B1 LuN(100) on a rhombohedral RbLuS2(0001) substrate by ML-r2SCAN+rVV10 (remark: this method failed a lab check) → work of separation (WoS) 0.24 J/m²
tetragonal InGaP2(100) [zincblende (110)] on a cubic GaP(100) substrate by ML-r2SCAN+rVV10 (remark: this method failed a lab check) → work of separation (WoS) 1.74 J/m²
Im-3m Na(100) on I-42d AgGaS2(110) by ML-r2SCAN+rVV10 (remark: this method failed a lab check) → work of separation (WoS) 1.12 J/m²
I4/mmm TiAl3(001) on P42/mnm ZnF2(110) by ML-r2SCAN+rVV10 (remark: this method failed a lab check) → work of separation (WoS) 1.33 J/m²
Pm-3m NiAl(110) on P63mc BeO(0001)A by ML-r2SCAN+rVV10 (remark: this method failed a lab check) → work of separation (WoS) 1.41 J/m²
P3121 GeO2(10-10) on P42/nmc ZrO2(001) by ML-r2SCAN+rVV10 (remark: this method failed a lab check) → work of separation (WoS) 2.85 J/m²
Cmc21 Sr2Nb2O7(010) on R-3c Y2O3(01-12) by ML-r2SCAN+rVV10 (remark: this method failed a lab check) → work of separation (WoS) 1.10 J/m²
rhombohedral TlSbTe2(0001) on an orthorhombic LaYO3(110) substrate by ML-r2SCAN+rVV10 (remark: this method failed a lab check) → work of separation (WoS) 0.59 J/m²
tetragonal Co2B(101) on a tetragonal FeNi(001) substrate by ML-r2SCAN+rVV10 (remark: this method failed a lab check) → work of separation (WoS) 4.93 J/m²
GdFeO3-type SrRuO3(010) on a monoclinic PbTi3O7(001) substrate by ML-r2SCAN+rVV10 (remark: this method failed a lab check) → work of separation (WoS) 2.24 J/m²
hexagonal BaAg5(0001) on a rhombohedral NiCl2(0001) substrate, lattice match 2 by ML-r2SCAN+rVV10 (remark: this method failed a lab check) → work of separation (WoS) 0.70 J/m²
body-centered cubic Na(110) on a hexagonal MoTe2(0001) substrate by ML-r2SCAN+rVV10 (remark: this method failed a lab check) → work of separation (WoS) 0.55 J/m²